TiNi3 contact to GaN (0001) by ML-r2SCAN with HSE06 band edges (remark: this method failed a lab check) → n-type Schottky barrier 1.06 eV
IrSi contact to Ga2AsSb (001) by ML-r2SCAN with HSE06 band edges (remark: this method failed a lab check) → n-type Schottky barrier 0.13 eV
ErPt3 contact to Ge (110) by ML-r2SCAN with HSE06 band edges (remark: this method failed a lab check; 4f levels left out) → n-type Schottky barrier 0.63 eV
Y2C contact to Ge (001) by ML-r2SCAN with HSE06 band edges (remark: this method failed a lab check) → n-type Schottky barrier 0.24 eV
Ta3B4 contact to GaAs (110) by ML-r2SCAN with HSE06 band edges (remark: this method failed a lab check) → n-type Schottky barrier 0.48 eV
Zr2Ga contact to F-terminated diamond (111) by ML-r2SCAN with HSE06 band edges (remark: this method failed a lab check) → n-type Schottky barrier 0.37 eV
YB12 contact to O-terminated diamond (001) by ML-r2SCAN with HSE06 band edges (remark: this method failed a lab check) → n-type Schottky barrier 3.30 eV
Zr3In on Si(001), with segregated Er by ML-r2SCAN with HSE06 band edges (remark: this method failed a lab check; 4f levels left out) → n-type Schottky barrier 0.20 eV
Mg2Y contact to Ge (001) by ML-r2SCAN with HSE06 band edges (remark: this method failed a lab check) → n-type Schottky barrier 0.27 eV
ErPt2 contact to 3C-SiC (001) by ML-r2SCAN with HSE06 band edges (remark: this method failed a lab check; 4f levels left out) → n-type Schottky barrier 0.66 eV
ZrNi contact to Si (110), with segregated P by ML-r2SCAN with HSE06 band edges (remark: this method failed a lab check) → n-type Schottky barrier 0.36 eV
LaC2 contact to diamond (111) by ML-r2SCAN with HSE06 band edges (remark: this method failed a lab check) → n-type Schottky barrier 4.08 eV
MgGa2 contact to AlGaN2 (000-1) by ML-r2SCAN with HSE06 band edges (remark: this method failed a lab check) → n-type Schottky barrier 1.27 eV
Ti3AlC2 on O-terminated diamond(001) by ML-r2SCAN with HSE06 band edges (remark: this method failed a lab check) → n-type Schottky barrier 3.60 eV
BaSi6 on Si(111), with segregated Cl by ML-r2SCAN with HSE06 band edges (remark: this method failed a lab check) → n-type Schottky barrier 0.66 eV
LuB2 contact to Si (110) by ML-r2SCAN with HSE06 band edges (remark: this method failed a lab check) → n-type Schottky barrier 0.49 eV
Pt2Te3 on β-Ga2O3(100) by ML-r2SCAN with HSE06 band edges (remark: this method failed a lab check) → n-type Schottky barrier 1.07 eV
LaGa2 contact to H-terminated diamond (001) by ML-r2SCAN with HSE06 band edges (remark: this method failed a lab check) → n-type Schottky barrier 3.62 eV
NbN contact to Si (001) by ML-r2SCAN with HSE06 band edges (remark: this method failed a lab check) → n-type Schottky barrier 0.61 eV
Ta2Co contact to InGaP2 (110) by ML-r2SCAN with HSE06 band edges (remark: this method failed a lab check) → n-type Schottky barrier 0.81 eV
Zr2Pd contact to Si (111), with segregated Au by ML-r2SCAN with HSE06 band edges (remark: this method failed a lab check) → n-type Schottky barrier 0.36 eV
Mg2Au contact to diamond (111) by ML-r2SCAN with HSE06 band edges (remark: this method failed a lab check) → n-type Schottky barrier 4.31 eV
Ru2B3 contact to Si (111), with segregated Sn by ML-r2SCAN with HSE06 band edges (remark: this method failed a lab check) → n-type Schottky barrier 0.52 eV
Pt3In contact to Si (110), with segregated Li by ML-r2SCAN with HSE06 band edges (remark: this method failed a lab check) → n-type Schottky barrier 0.65 eV